Task: estimate the ML-r²SCAN result for Zn4Pd2Sc3 in #12.
Answer: ρλ along the worst axis 22.1 ×10⁻¹⁶ Ω m²